Estimates for ideal, clean interfaces

compound & functional & remark & work of separation [J/m2] \\
\hline
Pm-3m SrTiO3(110) on P-4m2 AlGaAs2(100) [zincblende (110)] & surrogate r2SCAN+rVV10 & - & 1.7 \\
Mo(110) deposited on B-terminated rhenium diboride-type ReB2(0001) & surrogate r2SCAN+rVV10 & this method has passed no lab check, and failed one on pairs that react & 4.78 \\